According to ML-r²SCAN, TlReO4 (I4_1/amd) has a distance to the next valence band of 0.440 eV.